These calculated values have been blurred a little, so none is exact

polar orthorhombic hafnium oxide, Cr interstitial migration, charge state +3, unpaired electrons: 3; approximate r2SCAN; migration barrier along [0 0 1]: 3.29 eV